Calculated results with some random noise added

compound  system  method  remark  transition level below conduction band (0/-2) [eV]
m-HfO2  N–F defect pair (N_O–F_i)  approximate hybrid DFT (HSE06)  N_O–F_i(0) can rearrange into a lower defect; N_O–F_i can rearrange into a lower defect  3.67